Surrogate-model predictions for materials that may not exist (not simulated directly)

## Hf2Ir3Pd2 (C2/m)
ML-r2SCAN meta-GGA results
worst-axis resistivity scaling figure of merit ρ0 × λ: 19.4 ×10⁻¹⁶ Ω m²

## Ba3LaSb2O9 (P-3m1)
ML-r2SCAN meta-GGA results
worst-axis resistivity scaling figure of merit ρ0 × λ: 260 ×10⁻¹⁶ Ω m²

## Ni2BeAl (P4/mmm)
ML-r2SCAN meta-GGA results
worst-axis resistivity scaling figure of merit ρ0 × λ: 8.3 ×10⁻¹⁶ Ω m²

## BaCoC (P4_2/mmc)
ML-r2SCAN meta-GGA results
worst-axis resistivity scaling figure of merit ρ0 × λ: 148 ×10⁻¹⁶ Ω m²

## Nb2Cr3Si (P-1)
ML-r2SCAN meta-GGA results
worst-axis resistivity scaling figure of merit ρ0 × λ: 27.4 ×10⁻¹⁶ Ω m²

## CaNi2Sn (R-3m)
ML-r2SCAN meta-GGA results
worst-axis resistivity scaling figure of merit ρ0 × λ: 39.5 ×10⁻¹⁶ Ω m²

## Sr3Sn2Au4In2 (P-3m1)
ML-r2SCAN meta-GGA results
worst-axis resistivity scaling figure of merit ρ0 × λ: 38.7 ×10⁻¹⁶ Ω m²

## TiV2Mo4Rh3 (I4/mmm)
ML-r2SCAN meta-GGA results
worst-axis resistivity scaling figure of merit ρ0 × λ: 17.7 ×10⁻¹⁶ Ω m²

## Sr9Ta10Nb14Ag3 (Cmc2_1)
ML-r2SCAN+rVV10 results
worst-axis resistivity scaling figure of merit ρ0 × λ: 81 ×10⁻¹⁶ Ω m²

## Hf2Ga2Ir3Ru (P6_3mc)
ML-r2SCAN meta-GGA results
worst-axis resistivity scaling figure of merit ρ0 × λ: 45.7 ×10⁻¹⁶ Ω m²

## Ba2GeSn3 (Fmmm)
ML-r2SCAN meta-GGA results
worst-axis resistivity scaling figure of merit ρ0 × λ: 46.3 ×10⁻¹⁶ Ω m²

## CrFe2Pt (I4/mmm)
ML-r2SCAN meta-GGA results
worst-axis resistivity scaling figure of merit ρ0 × λ: 12.4 ×10⁻¹⁶ Ω m²